Machine-learning estimates for materials that may not exist (not calculations).

[ML-RPBE] YCuOTe (100) surface [P4/nmm, #129]: ΔE_S (RPBE) = -0.39 eV
[an ML model of the study of adsorption in HSE06+D4 (starting from r²SCAN's structures)] CaSnO3 [Pnma], (010) surface: energy of adsorption of CO from the D4-corrected HSE06 hybrid functional = -0.88 eV
[an ML model of the study of adsorption in HSE06+D4 (starting from r²SCAN's structures)] Cu2FeGeS4 (011) surface [Pmn21, #31]: energy change on hydrogen adsorption using the HSE06 hybrid functional with Grimme's D4 dispersion = 0.40 eV
[ML-DFT (r2SCAN)] Hg12As4S13 [I-43m], (110) surface: DFT-r2SCAN adsorption energy of atomic hydrogen = 0.14 eV
[an ML model of the study of adsorption in HSE06 (starting from r²SCAN's structures)] ZrPt2 [Fd-3m], (111) surface: HSE06 adsorption energy of OH = -1.68 eV
[ML-RPBE] Cu6Ni2O7 (111) surface [Fm-3m, #225]: ΔE_S (RPBE) = 0.06 eV
[ML-DFT (r2SCAN)] Sc3AuAl3Ge2 (20-21) surface [P-62m, #189]: DFT-r2SCAN adsorption energy of atomic hydrogen = -0.65 eV
[ML-DFT (r2SCAN)] CeCuS2 (110) surface [P42/nmc, #137]: r2SCAN E_ad(OOH) = 2.82 eV